# Predictions of a model fitted to DFT for materials that may not exist (not first-principles results)

Crystal; Symmetry; Theory; Compression modulus [GPa]
As6 Ca1 Ti4; C2/c; ML-DFT-r2SCAN; 83
NaFe4N4; R-3m; ML-DFT-r2SCAN; 117
B4 Cu3 N1; R-3m; ML-DFT-r2SCAN; 209
NiMn2Te6; P-31m; ML-r2SCAN+rVV10; 37.8
Ge2 Hf2 Rh1; Pm-3m; ML-DFT-r2SCAN; 158
Co3 Mg1 N4; Pm-3m; ML-r2SCAN+rVV10; 257
Dy1 Ga3 Mg2; P6/mmm; ML-DFT-r2SCAN; 65
(CO2)2(SeO3); C2; ML-r2SCAN+rVV10; 18.2
Sc3Se3S; I4132; ML-r2SCAN+rVV10; 67
Ca1 Mn1 Pr2 Te5; I4/mcm; ML-DFT-r2SCAN; 43.4
Co1 Ge2 Mg1 O6; P2₁/c; ML-r2SCAN+U; 128
VO2F; P4/n; ML-r2SCAN+rVV10; 34.2